Compound & Functional & GB segregation free energy [eV] \\
\hline
copper containing dissolved gold at 700 kelvin & ML-DFT (r2SCAN) & -0.32 \\